Predictions of a model fitted to DFT for real and hypothetical materials (not simulated directly):

With ML-r2SCAN meta-GGA, we obtain for MoH8C6O6 (P-1, No. 2) a predicted band gap of 2.1 eV. With ML-r²SCAN+rVV10, we obtain for CsHg(NO3)Br2 (P63/mmc, No. 194) a predicted band gap of 3.4 eV. Calculations on Sc2ZnGa2 (C2/m) with ML-r²SCAN+D4 yield a predicted band gap of 0.0 eV. With ML-r²SCAN+U, we obtain for Sn2VO6 (C2/m) a predicted band gap of 1.1 eV. Calculations on CaIn4Sn (Cmcm) with ML-r2SCAN meta-GGA yield a predicted band gap of 0.0 eV. Calculations on ScPd4Al (C2/m, No. 12) with ML-r2SCAN meta-GGA yield a predicted band gap of 0.0 eV. Calculations on K2NpSc6As2S9 (R3m, No. 160) with ML-r²SCAN+rVV10 yield a predicted band gap of 0.6 eV. With ML-r2SCAN meta-GGA, we obtain for AuAg2Mg10 (Fmmm, No. 69) a predicted band gap of 0.0 eV. Calculations on V5Mn4Rh (P4/mmm, No. 123) with ML-r2SCAN meta-GGA yield a predicted band gap of 0.0 eV. With ML-r²SCAN+U, we obtain for K4HgMnV4Te14 (C2/m, No. 12) a predicted band gap of 0.1 eV. With ML-r²SCAN+U, we obtain for BaSrFe2Ni8O16 (P21/m, No. 11) a predicted band gap of 0.0 eV. With ML-r2SCAN meta-GGA, we obtain for BaGa2BiAs (P21/m) a predicted band gap of 0.0 eV. Calculations on Sb5Se8 (C2/m, No. 12) with ML-r2SCAN meta-GGA yield a predicted band gap of 0.0 eV. Calculations on TiRhGa3 (Pm-3m) with ML-r²SCAN+rVV10 yield a predicted band gap of 0.0 eV. Calculations on ZnFeSi (I41md, No. 109) with ML-r2SCAN meta-GGA yield a predicted band gap of 0.0 eV. With ML-DFT (PBEsol), we obtain for Mg2TiSn(SO4)6 (R3, No. 146) a predicted band gap of 2.3 eV. With ML-r2SCAN meta-GGA, we obtain for HfTiBi4Ga2 (P-6m2) a predicted band gap of 0.0 eV. With ML-r2SCAN meta-GGA, we obtain for Ca2Zn2Ga3Ru (C2, No. 5) a predicted band gap of 0.0 eV. With ML-r2SCAN meta-GGA, we obtain for YFe6Co6 (Immm, No. 71) a predicted band gap of 0.0 eV. Calculations on Li3InCrO5 (Pna21, No. 33) with ML-r²SCAN+U yield a predicted band gap of 1.9 eV. With ML-r²SCAN+rVV10, we obtain for C13H19HfO4Se (P21) a predicted band gap of 3.0 eV. Calculations on SrAlON (Pmn21) with ML-r²SCAN+rVV10 yield a predicted band gap of 2.7 eV. With ML-r2SCAN meta-GGA, we obtain for Ni4PdPt (Pmm2, No. 25) a predicted band gap of 0.0 eV. With ML-r²SCAN+rVV10, we obtain for Cs8Zn3HgPd2Pt6 (C2, No. 5) a predicted band gap of 0.0 eV.